tetragonal Mg4CaSe5 in I-4 by ML-r2SCAN → E_form -1.54 eV per atom